Machine-learning estimates, not calculations

Formula	Functional	Ideal work of separation [J m⁻²]
NbP(001) deposited on Zr₂InN(0001)	surrogate r2SCAN+rVV10	4.1